| Formula | Symmetry | Method | Calculated density [g/cc] |
|---|---|---|---|
| TiGa₃Se₉Ru₂ | I4mm | ML-r²SCAN | 5.72 |
| Ca₂Pt₄GeAs₃ | P4̄m2 | ML-r²SCAN | 10.1 |